Surrogate-model predictions

According to ML-HSE06, the Mn_Ga-Cl_i complex in wurtzite GaN [P63mc] has a binding energy (positive if they attract) (Fermi level at mid-gap) of 1.33 eV. According to ML-r2SCAN, Sr on the Si site paired with a Si vacancy, q = 0 in SiC (4H) has a long-range migration barrier of 4.85 eV.